Surrogate-model predictions

When Pm-3n Nb3Ge(100) on Pm-3m ZrRh3(100) is calculated with ML-estimated r2SCAN+rVV10, the interface separation energy is 5.43 J/m². We ran ML-estimated r2SCAN+rVV10 on anti-ThCr2Si2-type Gd2BiO2(001)/tetragonal Pd4S(001) and found that its interface separation energy is 3.42 J/m². We ran ML-estimated r2SCAN+rVV10 on hcp Os(0001)/cubic LaPd3(111) and found that its interface separation energy is 3.45 J/m². We ran ML-estimated r2SCAN+rVV10 on cubic GaAs(111)B/rhombohedral KPrTe2(0001) and found that its interface separation energy is 0.55 J/m². When cubic CoCr2O4(110)/cubic Li2S(110) is calculated with ML-estimated r2SCAN+rVV10, the interface separation energy is 1.52 J/m². When Pnma IrSi(011) on P63/mmc Tc(10-10) is calculated with ML-estimated r2SCAN+rVV10, the interface separation energy is 4.04 J/m². We ran ML-estimated r2SCAN+rVV10 on tetragonal CuGaSe2(101)/cubic SrF2(110) and found that its interface separation energy is 0.33 J/m². When SrF2(111) (fluorite type) with a W(110) overlayer is calculated with ML-estimated r2SCAN+rVV10 (remark: this method failed a lab check: a work of adhesion's change between two substrates), the work of interfacial separation per unit area is 0.62 J/m².